Mg4Zn4Si3As3Pd8 (P-3m1) by ML-r²SCAN → plasma frequency ω_p 4.32 eV
cubic MgTi3O6 (No. 206) by ML-r²SCAN → plasma frequency ω_p 1.26 eV
cubic Er2NiGa (No. 225) by ML-r²SCAN → plasma frequency ω_p 4.74 eV
WBaB (P-62m) by ML-r²SCAN → plasma frequency ω_p 2.71 eV
tetragonal Ba2Sr8Mg2V2Ni9 (No. 123) by ML-r²SCAN → plasma frequency ω_p 1.93 eV
tetragonal Mg5Ga2Sn (No. 140) by ML-r²SCAN → plasma frequency ω_p 4.92 eV
hexagonal MgAuZn3 (No. 187) by ML-r²SCAN → plasma frequency ω_p 6.73 eV
tetragonal Ba2GaSnSb2Pt4 (No. 115) by ML-r²SCAN → plasma frequency ω_p 4.24 eV
orthorhombic Zr14N19 (No. 63) by ML-r²SCAN → plasma frequency ω_p 1.54 eV
YAu4 (I4/m) by ML-r²SCAN → plasma frequency ω_p 4.94 eV
rhombohedral LaCoAsN (No. 166) by ML-r²SCAN → plasma frequency ω_p 2.26 eV
Ca2ScPt3Si4 (P-4m2) by ML-r²SCAN → plasma frequency ω_p 4.22 eV
monoclinic Mn5AlCuNi2Se12 (No. 3) by ML-r²SCAN → plasma frequency ω_p 1.47 eV
tetragonal La2Ru3PdAs4 (No. 115) by ML-r²SCAN → plasma frequency ω_p 3.40 eV
monoclinic In3Au2S2O (No. 8) by ML-r²SCAN → plasma frequency ω_p 2.98 eV
tetragonal Cu12ZnSi3 (No. 123) by ML-r²SCAN → plasma frequency ω_p 7.46 eV